Predictions of a model fitted to DFT for known or invented materials (not simulated directly).

We ran ML-r2SCAN+rVV10 on Ba2F5 (R-3m) and found that its compression modulus is 67 GPa.

We ran ML-r²SCAN on Ba2Pa2Se7 (P2_1) and found that its compression modulus is 43.7 GPa.

When B2Pt2S3Se4Sr (C2) is calculated with ML-r²SCAN, the compression modulus is 45.7 GPa.

When Sr6Ca7P2O18 (Immm) is calculated with ML-r²SCAN, the compression modulus is 103 GPa.

We ran ML-r²SCAN on Cl2Cu3Fe2O8Pb (Ibam) and found that its compression modulus is 118 GPa.

We ran ML-r²SCAN on As9Ca2Ge3Mn2Ni6 (I-4m2) and found that its compression modulus is 92 GPa.

When CaLaO4 (I4_1/amd) is calculated with ML-r2SCAN+U, the compression modulus is 97 GPa.

We ran ML-r²SCAN on AuMn2V3 (P4/mmm) and found that its compression modulus is 106 GPa.

We ran ML-r²SCAN on LiNi2Pr2 (Immm) and found that its compression modulus is 55 GPa.

When Ac6Ca2Ni6Si3Sr3 (P4/mmm) is calculated with ML-r²SCAN, the compression modulus is 37.2 GPa.

We ran ML-r²SCAN on Cu13Ge2 (C2/m) and found that its compression modulus is 153 GPa.

When LuZr (R-3m) is calculated with ML-r2SCAN+rVV10, the compression modulus is 66 GPa.

When AuBi4Rh (C2/c) is calculated with ML-r²SCAN, the compression modulus is 58 GPa.

When Sr8Zn7Ga8FeRh8 (P-6m2) is calculated with ML-r²SCAN, the compression modulus is 66 GPa.

When CoNiSi (P-62m) is calculated with ML-r2SCAN+rVV10, the compression modulus is 221 GPa.

We ran ML-r²SCAN on o-Mo9Se11 and found that its compression modulus is 36.5 GPa.

We ran ML-r2SCAN+U on Mn3O8Zn2 (P6_3mc) and found that its compression modulus is 171 GPa.

When Ca3La3Au4 (Amm2) is calculated with ML-r²SCAN, the compression modulus is 50.8 GPa.

We ran ML-r²SCAN on InTh5 (P4/mmm) and found that its compression modulus is 62 GPa.

We ran ML-r²SCAN on B2CaO4 (R-3) and found that its compression modulus is 93 GPa.

We ran ML-r²SCAN on AgO8PdS2 (C2) and found that its compression modulus is 43.9 GPa.

We ran ML-r2SCAN+rVV10 on Ba3Pt2Pb3 (Cmcm) and found that its compression modulus is 43.6 GPa.

We ran ML-r2SCAN+rVV10 on CPtZr3 (Cmcm) and found that its compression modulus is 169 GPa.

We ran ML-r²SCAN on KMnMoO8Te (C2) and found that its compression modulus is 59 GPa.

We ran ML-r²SCAN on AsLa2Rh2 (I4/mmm) and found that its compression modulus is 91 GPa.

When AlAu6SbTi (P-6m2) is calculated with ML-r²SCAN, the compression modulus is 128 GPa.

When Bi48CdKNa7Zn7 (R-3m) is calculated with ML-r²SCAN, the compression modulus is 31.4 GPa.

When Cs2AcReN4 (P21/c) is calculated with ML-r²SCAN, the compression modulus is 39.7 GPa.

We ran ML-r2SCAN+rVV10 on AgBaBr12Ca3CsCu2 (P1) and found that its compression modulus is 22.1 GPa.

We ran ML-r²SCAN on AlFe13Sn2 (Amm2) and found that its compression modulus is 142 GPa.

We ran ML-r2SCAN+U on BaGeMgO4 (P4_122) and found that its compression modulus is 112 GPa.

We ran ML-r2SCAN+U on In3O7V (I-4c2) and found that its compression modulus is 141 GPa.